crystal & space group & functional & effective mass (holes) [mₑ] \\
\hline
KGdP₄O₁₂ & C2/c & ML-DFT-r2SCAN & 15.1 \\
Sn4MnTe4S & I-4 & ML-r2SCAN+rVV10 & 0.47 \\